Rough figures, taken from calculations and perturbed at random.

Note on the (V_{N} + S_{N}) complex in boron nitride (BN) (F-43m) (remark: S_N–v_N(0) can rearrange into a lower defect; S_N–v_N(-2) can rearrange into a lower defect; S_N–v_N(-2) has rearranged away from the named sites; S_N–v_N can rearrange into a lower defect): trap level Et − Ev (−2/0) with approximate hybrid DFT (HSE06) is about 5.05 eV.
In the case of the (V_{O} + F_{O}) complex in sinoite (disilicon dinitride oxide), the metastable trap level Et − Ev (+1/+2) from approximate hybrid DFT (HSE06) is about 0.11 eV.
Entry for the monolayer PbI2/NbSe2 interface: approximate r²SCAN+rVV10 unrelaxed work of adhesion = about 0.53 J/m^2.
[approximate r²SCAN with HSE06 band edges] The electron barrier height for the Ti5Si3/Si(001) contact, with Ca segregated at the interface (remark: this method failed its lab check) is 0.22 eV.
With the approximate r²SCAN with HSE06 band edges functional, the hole barrier height for ZrRu2 on GaP(110) (remark: this method failed its lab check) works out to about 1.03 eV.
The approximate r²SCAN+rVV10 with HSE06 band edges data give the conduction-band edge of Sr3Sn2O7 above that of BaSrTi2O6 for the Sr3Sn2O7(100) (Cmcm)/BaSrTi2O6(110) (I4mm) [perovskite (100)] interface as 0.69 eV.
For the change in electron Schottky barrier height of the phosphorus dopant replacing silicon at site 3 of atomic plane 5 (coordinated by 4 Si) at the interface between silicon and amorphous Co0.50Si0.50, sample 2, approximate r²SCAN (VASP, relaxed) yields -1.08 eV.
With the approximate DFT (r2SCAN) functional, the unrelaxed W_sep for a film of crystalline MoAlC2 on HfO2, interfacial oxygen 2 nm⁻² (remark: a learned potential made the glass) works out to about 3.4 J/m^2.
Modelling the (V_{O} + Ca_{Hf}) complex in monoclinic hafnia (P21/c) with approximate hybrid DFT (HSE06), one finds that the trap level Et − Ev (−1/0) is 4.48 eV.
Estimated conduction-band edge of In0.3125Ga0.6875As above that of InP for InP/In0.3125Ga0.6875As on In0.4375Ga0.5625As(001) (approximate HSE06 + SOC): -0.10 eV.
Entry for the (P_{Si} + P_{Si}) complex in hafnon (hafnium orthosilicate) (remark: some electrons of P_Si–P_Si(-4) may be the host's own; P_Si–P_Si(-4) may not be converged; some electrons of P_Si(-3) may be the host's own): approximate hybrid DFT (HSE06) pair binding energy for P_{Si}^-3 + P_{Si}^-1 -> (P_{Si}-P_{Si})^-4 (energy released on pairing) = about -0.3 eV.
As for Al on Sn's site next to Ga on Sn's site in rutile SnO2 (P42/mnm) (remark: the host may rearrange around Al_Sn–Ga_Sn(0)), the metastable trap level Et − Ev (−1/0) with approximate DFT (r2SCAN) comes out at about -0.2 eV.
Our approximate dielectric-dependent hybrid + SOC estimate of the conduction-band edge of PbHfO3 above that of SrZr0.75Ti0.25O3 for SrZr0.75Ti0.25O3/PbHfO3 on SrZr0.75Ti0.25O3(001) (remark: this method failed a lab check: barrier for electrons) is about 0.1 eV.
